compound, space group, functional, remark, highest optical phonon frequency at Γ [1/cm]
Hg2SiS3, "Cmc2_1, #36", ML-DFT (r2SCAN), without LO-TO splitting, 564
FeV2(PO4)3, P-1, ML-r²SCAN+U, without LO-TO splitting, 1187
HfZn2Ga4O10, Cmm2, ML-r²SCAN+rVV10, without LO-TO splitting, 782
SrNiO3, P63mc, ML-PBEsol+U, without LO-TO splitting, 666
Ba6Rb2Sb5HO, "I4/mcm, #140", ML-r²SCAN+rVV10, without LO-TO splitting, 945
Nb2CoO6, "P4_2/nmc, #137", ML-r²SCANh, without LO-TO splitting, 882
Sb4Se3, "R-3m, #166", ML-r²SCAN+rVV10, without LO-TO splitting, 199
ordered In0.5Ga0.5Te0.5S0.5, "P-3m1, #164", ML-r²SCAN+rVV10, without LO-TO splitting, 312
Y2SrO4, "Pnma, #62", ML-DFT (r2SCAN), without LO-TO splitting, 622
TiO4Te, "C2/m, #12", ML-r²SCAN+D4, without LO-TO splitting, 837
Mo3Ga2O12, "Pbcn, #60", ML-hybrid DFT (HSE06), without LO-TO splitting, 1053
KAsF6, "R-3, #148", ML-DFT (r2SCAN), without LO-TO splitting, 683
Al4CuFe3, "Cmc2_1, #36", ML-DFT (r2SCAN), without LO-TO splitting, 384
Na2CaHfO4, P2/m, ML-DFT (r2SCAN), without LO-TO splitting, 609
Co3(PO4)2·8H2O, "C2/m, #12", ML-r²SCAN+U, without LO-TO splitting, 3674
NaNdW2O8, C2/m, ML-hybrid DFT (HSE06), without LO-TO splitting, 960
Ba3Nb2O8, R-3m, ML-r²SCANh, without LO-TO splitting, 865
ordered Zn0.75Hg0.25Se, "P-43m, #215", ML-r²SCAN+rVV10, without LO-TO splitting, 213
WRbKO4, "Pmn2_1, #31", ML-r²SCAN+U, without LO-TO splitting, 937
VCaSrF6, "P-31c, #163", ML-r²SCAN+U, without LO-TO splitting, 479
CsCd4P3, P4/mmm, ML-HSEsol, without LO-TO splitting, 283
LuKTe4S12, "R-3m, #166", ML-DFT (r2SCAN), without LO-TO splitting, 409
Ta4CrS8, "P6_3/mmc, #194", ML-DFT (r2SCAN), without LO-TO splitting, 415
NaLiBi2Se4, P-1, ML-r²SCAN+rVV10, without LO-TO splitting, 248